| crystal | space group | system | theory | remark | result |
|---|---|---|---|---|---|
| HgBi2S4 | Cmcm | - | ML-r²SCAN+rVV10 | - | formation energy per atom -0.35 eV per atom |
| Ccce AuSn4(001) on Cmc21 Ca3Ti2O7(100) | - | - | ML-r²SCAN+rVV10 with HSE06 band edges | this method failed a lab check | n-type barrier height 0.71 eV |
| cobalt distannide on AlGaSb$_{2}$ (110) | - | - | ML-DFT-r2SCAN | - | specific interface energy γ$_{i}$ 0.61 J m-2 |
| Cs$_{5}$BiWO$_{3}$ | Cmc2$_{1}$ | - | ML-r²SCAN+rVV10 | - | estimated electronic band gap 0.12 eV |
| Ge4PbTe2S | P2/m | - | ML-r²SCAN+rVV10 | - | formation energy per atom -0.06 eV per atom |
| CuSn(PO$_{4}$)$_{2}$ | P2$_{1}$/m | neutral vacant O site, O-rich chemical potentials | ML-r²SCAN+U | - | energy of formation 3.93 eV |
| glassy 89.5HfO$_{2}$·5.5La$_{2}$O$_{3}$·5Ga$_{2}$O$_{3}$ | - | - | ML-r²SCAN+rVV10 | a learned potential made the glass | modulus of elasticity 137 GPa |
| Pr$_{2}$Te$_{2}$S | R$\bar{3}$m | - | ML-r²SCAN+rVV10 | without LO-TO splitting | ω$_{max}$(Γ) 241 cm^-1 |
| In$_{x}$Ga$_{1-x}$As (x = 0.875)/aluminum antimonide grown on GaAs(001) | - | - | ML-HSE06+SOC | this method failed a lab check | hole barrier from the first layer into the second layer -0.42 eV |
| gadolinium trichloride (GdCl$_{3}$) | Cmcm | (001) facet, from the bulk band edges | ML-DFT-HSE06 | - | ionization energy 8.79 eV |
| K$_{3}$NaSr$_{3}$V$_{2}$CuO$_{12}$ | Iba2 | - | ML-DFT-HSE06 | - | estimated electronic band gap 2.45 eV |
| NbIrNi$_{2}$ | Amm2 | - | ML-r²SCAN, quasi-harmonic to first order | - | r2SCAN-calculated average linear thermal expansivity at T = 300 K 8.1 ppm/K |